1. NbAs2(20-1) (C2/m) on top of Sr3Ti2O7(001) (I4/mmm): ML-r2SCAN+rVV10 with HSE06 band edges (remark: this method failed a lab check) φBn 1.61 eV
2. BN(0001) (P63/mmc)/Ta3N5(001) (Cmcm) interface, lattice match 3: ML-r2SCAN+rVV10 with HSE06 band edges valence-band offset (BN minus Ta3N5) -1.89 eV
3. orthorhombic RbNdSb2O8 (Pbcn, orthorhombic), Sb-on-Nd antisite defect (Sb(Nd)): ML-DD-RSH-CAM (remark: further charges may be stable; 4f levels left out) charge-state transition level (0/-1) referenced to the VBM 5.06 eV
4. rhombohedral C (carbon) (R-3m, rhombohedral), Bi as a dilute alloying solute: ML-r2SCAN+rVV10 impurity solution energy relative to its pure element 7.57 eV